Values estimated by a neural network for possibly hypothetical materials:

We ran ML-r2SCAN meta-GGA on the VGe2/BAs(110) metal-semiconductor junction and found that its interfacial energy σ is 1.38 J m-2. We ran ML-r2SCAN+rVV10 on the Co(10-10)/single-layer h-BN contact and found that its work of adhesion W_adh for rigid separation is 0.53 J m-2. We ran ML-r2SCAN meta-GGA on Ge4Ho3Ni2 (Imm2, orthorhombic) and found that its ρ(300 K) is 57 μΩ-cm. We ran ML-r2SCAN meta-GGA on the (1 1 2) face of AuCo2Zn (I4/mmm, tetragonal) and found that its S adsorption energy (r2SCAN) is -1.71 eV. When amorphous Ge0.7Li0.3O1.55 is calculated with ML-r2SCAN+rVV10 (remark: a learned potential made the glass), the E is 64 GPa. We ran ML-r2SCAN meta-GGA on a neutral Au vacancy in Ge3Au (Pm-3m) (Au-rich) and found that its energy of formation is 0.60 eV. We ran ML-r2SCAN meta-GGA on ScPb (I41/amd) and found that its ρ(300 K) is 44.9 μΩ-cm. We ran ML-r2SCAN meta-GGA on the dilute limit of Ga doping in bcc niobium and found that its enthalpy of dissolution of the solute from its elemental form is -0.79 eV. We ran ML-r2SCAN meta-GGA on Mg2FeAsIrPt (Pnma) and found that its ρ(300 K) is 62 μΩ-cm. We ran ML-r2SCAN+rVV10 on the hexagonal ZnO(11-20)/pyrochlore Gd2Ti2O7(100) interface (remark: this method failed a lab check) and found that its work of separation is 1.32 J m-2. We ran ML-r2SCAN+U on K3O4Pu (Cmmm, orthorhombic) and found that its average electron effective mass is 18.1 m_0. We ran ML-r2SCAN+rVV10 on Pnma Co2Si(001) on P-3m1 TiS2(0001) (remark: this method failed a lab check) and found that its work of separation is 1.48 J m-2.